amorphous hafnium barium oxynitride (Ba/(Hf+Ba) = 0.42, N/(N+O) = 0.44) was studied in ML-r²SCAN with HSE06's shift (remark: a learned potential made the glass; this method failed a lab check), where its predicted optical band gap (Tauc) equals 3.13 eV.
amorphous Ge0.55Te0.24Se0.21 was studied in ML-r²SCAN with HSE06's shift (remark: a learned potential made the glass; this method failed a lab check), where its predicted optical band gap (Tauc) equals 0.44 eV.
Within ML-DFT (r2SCAN), the (11-20) face of TiMoC2 (#160) is found to have a DFT-r2SCAN adsorption energy of atomic fluorine of -2.18 eV.
ErH2/In2AsP(110) was studied in ML-DFT (r2SCAN), where its interface energy E_int equals -0.11 J m⁻².
Within ML-r²SCAN with HSE06's shift, amorphous Al73La25B2 oxynitride with 50% N (remark: a learned potential made the glass; this method failed a lab check) is found to have a predicted optical band gap (Tauc) of 4.00 eV.
Within ML-r²SCAN+U, Ca and Fe on each other's sites in CaFe3O(SO4)3 (P21/m) (charge: 0) is found to have a site-exchange energy for two neighboring atoms of 1.27 eV.
Ca3MgIn2Ga (#45) was studied in ML-DFT (r2SCAN), where its shear modulus μ equals 25.4 GPa.
Within ML-r²SCAN with HSE06's shift, amorphous Ge0.49Nb0.33Hf0.13Si0.05O2.165 (remark: a learned potential made the glass; this method failed a lab check) is found to have a predicted optical band gap (Tauc) of 4.67 eV.
Within ML-DFT (r2SCAN), the (001) face of YPd2GeSi (#129) is found to have an E_vac − EF of 4.28 eV.
Within ML-r²SCAN with HSE06 band edges, C on P's site in ZnAsP (Pna21) (remark: further charges may be stable) is found to have an E(0/−) - E_VBM of 0.13 eV.
the SiO2(10-10) [P3221]/WO3(001) [P4/nmm] heterointerface was studied in ML-r²SCAN+rVV10 with HSE06 band edges, where its valence band step from WO3 to SiO2 equals -0.86 eV.
Within ML-DFT (r2SCAN), YH2/H-terminated diamond(001) is found to have an interface energy E_int of 1.26 J m⁻².